## SrAu5 [P6/mmm]
ML-r2SCAN results
absorptive part of the interband relative permittivity at 5 eV: 4.77